ML-r2SCAN with HSE06 band edges gives substitutional N on the O site (N_O) in carlfriesite (CaTe3O8) (optimal growth conditions for forming the defect) (remark: further charges may be stable) a formation energy with the Fermi level at midgap of 3.78 eV.